Estimates, from a fitted model

For each compound: ML-estimated band gap energy [eV]; ML-estimated atomic volume [Å³]; ML-estimated total thermal conductivity [W m⁻¹ K⁻¹]
Rb2ScAg5S5: 1.68, 23.0, 0.381
TeH6C2In0.1I1.9: 1.72, 17.63, 1.59
Al2AsSb0.2P0.8: 1.89, 22.2, 15.3
Ag3InAl2Se6 (#82): 2.06, 25.1, 0.52
BeCr4FeS8: 1.10, 17.13, 3.05
La2Ti2S2O5: 1.95, 15.85, 2.64
K1.2Cs1.8Bi2Br9: 2.66, 37.7, 0.229
Rb2NaCr3InCl15: 2.43, 25.9, 0.84
Co(BrO3)2: 3.73, 14.70, 2.49
SrSc2Te4: 1.02, 30.5, 1.28
Ca0.5Ni0.5F2: 5.76, 12.37, 3.49
CeGe3.6Ir0.4Mn2O12: 2.24, 12.46, 3.13
LaMg2ZnH7: 2.69, 10.76, 2.68
Bi13Se17Br3: 0.71, 28.5, 0.59
BiCdIO2: 2.57, 21.0, 1.03
Li2PtS2: 1.55, 16.48, 2.93
Cd0.55Hg0.45S: 1.61, 25.1, 1.91
In0.92Al0.08N: 1.22, 15.00, 30.4
Fe0.48Ga1.52O3: 2.80, 10.40, 8.2
Zn0.3Ga0.7P0.71S0.29: 2.34, 20.1, 12.2
AlCuMn2Se4 (#121): 2.82, 23.4, 2.24
MgGeSb2: 0.88, 30.4, 6.5
Sr0.75Ba2.25Sc2Cu2S2O5: 2.96, 16.49, 1.75
PrZnP3: 0.91, 20.2, 2.39